A fitted model's guesses for real and hypothetical materials.

Calculations on a (10-10)-oriented surface of chromium indium gallium carbide (Cr2In16GaC3) (P6_3/mmc, no. 194) with ML-RPBE yield an E_ads of CO (RPBE) of -0.53 eV.
With ML-r2SCAN meta-GGA, we obtain for a (111)-oriented surface of cobalt bismuth oxide (Co6BiO8) (Fm-3m, no. 225) an adsorption energy E_ads of H at the r2SCAN level of -0.94 eV.
Calculations on the (111) Sn7Te8S3 surface (F-43m, no. 216) with ML-BEEF-vdW, on RPBE's structures yield a BEEF-vdW oxygen adsorption energy E_ads of 0.97 eV.
With ML-RPBE, we obtain for a (102)-oriented surface of barium silver silicide (BaAg3Si) (P4/nmm, no. 129) an E_ad of H using RPBE of -0.21 eV.
With ML-RPBE, we obtain for the (211) surface of Fe2CoB2 (P4/mbm) an E_ad of S using RPBE of -1.64 eV.
Calculations on a (001)-oriented surface of copper indium selenide (Cu3InSe4) (I-42m, no. 121) with ML-RPBE yield an E_ad of N using RPBE of 2.00 eV.
Calculations on the (110) LaCuNP surface (P2_1/c, no. 14) with ML-RPBE yield an E_ad of O using RPBE of -0.48 eV.
With ML-RPBE, we obtain for the (10-12) La2CN3 surface (P-3m1, no. 164) an E_ad of N using RPBE of 0.51 eV.
With ML-RPBE, we obtain for a (130)-oriented surface of hafnium arsenide (HfAs) (Cmcm, no. 63) an E_ad of H using RPBE of -0.72 eV.
Calculations on the (10-1) Sc6SiTe5 surface (C2/m, no. 12) with ML-RPBE yield an E_ads of OH (RPBE) of -1.22 eV.
With ML-RPBE, we obtain for the (100) diniobium pentoxide surface (Pnma, no. 62) an E_ad of C using RPBE of 4.55 eV.
Calculations on the (10-1) surface of Ga8GeSi7O28 (P1) with ML-RPBE yield an E_ads of OH (RPBE) of 1.66 eV.
With ML-RPBE, we obtain for the (10-10) C14H19NO2 surface (P321, no. 150) an E_ad of N using RPBE of 2.31 eV.
With ML-r2SCAN meta-GGA, we obtain for the (001) intermetallic MgPtGa4 surface (Cmcm, no. 63) an adsorption energy E_ads of S at the r2SCAN level of -1.43 eV.
With ML-r2SCAN meta-GGA, we obtain for the (111) surface of CuNi4As12Ir4Au3 (Cmmm) a r²SCAN adsorption energy of OH of -0.08 eV.
With an ML model of the study of adsorption in HSE06 (starting from r2SCAN's structures), we obtain for a (10-14)-oriented surface of lanthanum gallium tungsten oxide (LaGaWO6) (R3, no. 146) an adsorption energy E_ads of H at the HSE06 level of -0.12 eV.
Calculations on the (113) ScCo2PdPt9Sn3 surface (P4/mmm, no. 123) with an ML model of the study of adsorption in HSE06+D4 (starting from r2SCAN's structures) yield a H adsorption energy (HSE06+D4) of -0.87 eV.
With an ML model of the study of adsorption in HSE06+D4 (starting from r2SCAN's structures), we obtain for the (10-10) surface of Ag2AlGaO4 (P-3m1) a CO adsorption energy (HSE06+D4) of -0.44 eV.
Calculations on the (011) intermetallic V4W3Mo surface (Pmmm, no. 47) with ML-RPBE yield an E_ad of H using RPBE of -0.78 eV.
Calculations on the (101) intermetallic LaYSc surface (P4/nmm, no. 129) with ML-r2SCAN meta-GGA yield an adsorption energy E_ads of S at the r2SCAN level of -3.88 eV.
With ML-r2SCAN meta-GGA, we obtain for the (111) intermetallic Y16VRh15 surface (Fm-3m, no. 225) an adsorption energy E_ads of N at the r2SCAN level of -1.78 eV.
With ML-RPBE, we obtain for the (01-1) intermetallic Y8ZnAu7Sm8 surface (P-1, no. 2) an E_ad of S using RPBE of -3.51 eV.
With ML-RPBE, we obtain for the (100) surface of CsLuCdSe3 (Cmcm) an E_ad of C using RPBE of 4.80 eV.
Calculations on a (101)-oriented surface of calcium chromium oxide (Ca5Cr3O13) (P1, no. 1) with ML-RPBE yield an E_ad of N using RPBE of 1.54 eV.
Calculations on a (111)-oriented surface of palladium sulfide (Pd5S) (C2/m, no. 12) with an ML model of the study of adsorption in HSE06+D4 (starting from r2SCAN's structures) yield a C adsorption energy (HSE06+D4) of 1.85 eV.
Calculations on the (012) ScV18In12Ga6Si2 surface (Pmm2, no. 25) with ML-r2SCAN meta-GGA yield an adsorption energy E_ads of C at the r2SCAN level of 1.32 eV.
With ML-r2SCAN meta-GGA, we obtain for the (131) intermetallic Tm2CdPb3 surface (Cmmm, no. 65) an adsorption energy E_ads of F at the r2SCAN level of -2.58 eV.
Calculations on the (100) surface of Zn2GeSiN4 (P21) with ML-RPBE yield an E_ad of H using RPBE of -0.90 eV.
Calculations on the (130) Sc4PC2 surface (Cmcm, no. 63) with ML-BEEF-vdW, on RPBE's structures yield a BEEF-vdW hydrogen adsorption energy E_ads of -1.15 eV.
Calculations on the (201) Zr2Ru5GeB2 surface (P4/mbm, no. 127) with ML-r2SCAN meta-GGA yield a r²SCAN adsorption energy of OH of -1.58 eV.
With ML-RPBE, we obtain for a (20-1)-oriented surface of hafnium cobalt boride (Hf3CoB3) (C2/m, no. 12) an E_ad of H using RPBE of -0.94 eV.
Calculations on a (10-3)-oriented surface of nickel iridium germanide (NiIrGe2) (P2_1/c, no. 14) with ML-r2SCAN meta-GGA yield an adsorption energy E_ads of H at the r2SCAN level of -0.51 eV.